Estimates for ideal, clean interfaces

film of HfB2 (10-11) (P6/mmm) on HgCdTe2 (100) (P-4m2) [zincblende (110)] by ML-r2SCAN+rVV10 (remark: this method failed a lab check: work of separation) → work of separation per unit area 1.53 J/m2